Mo2B on GaP(001) by ML-r²SCAN => interface energy 1.32 J/m²
HfIr$_3$–InGaAs$_2$(110) interface by ML-r²SCAN => interface energy 0.85 J/m²
NiSb–SiGe(001) interface by ML-r²SCAN => interface energy 0.74 J/m²
MgPd–ZnSe(110) interface by ML-r²SCAN => interface energy 0.40 J/m²